These calculated values have been blurred a little, so none is exact

According to approximate HSE06, As at a N site next to Mn in place of one Ga atom in wurtzite GaN has a binding energy (positive if they attract) (As_N(0) + Mn_Ga(+1) → As_N–Mn_Ga(+1)) of 0.87 eV.
According to approximate HSE06, the In_Si-O_i complex in diamond cubic Si (Fd-3m) has a neutral-state association energy of -0.16 eV.
According to approximate HSE06, N on O's site next to a vacancy of Al in θ-Al2O3 (remark: N_O–v_Al can rearrange into a lower defect; the host may rearrange around v_Al(+1)) has a binding energy (positive if they attract) (N_O(+2) + v_Al(+1) → N_O–v_Al(+3)) of 6.22 eV.
At the approximate HSE06 level, a complex of C at a site normally held by O and the C-on-O substitution at nearest-neighbour separation in polar orthorhombic HfO2 (remark: a level of C_O–C_O may be missing) shows a binding energy (positive if they attract) (C_O(+1) + C_O(+1) → C_O–C_O(+2)) of 5.6 eV.
At the approximate HSE06 level, C on Si's site next to interstitial H in SiGe, ordered as zinc blende (the real alloy is random) (remark: C_Si–H_i can rearrange into a lower defect; C_Si(0) can rearrange into a lower defect) shows a binding energy (positive if they attract) (between neutral defects) of 1.43 eV.
According to approximate HSE06, a nearest-neighbor pair of substitutional Sr on the Hf sublattice and substitutional Mg on the Hf sublattice in HfZrO4 (Pc) (an ordered alloy) has a binding energy (positive if they attract) (Fermi level at mid-gap) of -0.28 eV.
According to approximate HSE06, one Al atom in place of a host Ga atom and the Hf_Ga substitutional defect on neighbouring sites in beta-Ga2O3 (C2/m) has a binding energy (positive if they attract) (Al_Ga(0) + Hf_Ga(+1) → Al_Ga–Hf_Ga(+1)) of 0.29 eV.
At the approximate HSE06 level, the Cd_Ga-Cd_Ga complex in zinc-blende GaP shows an equilibrium binding energy at mid-gap of -0.54 eV.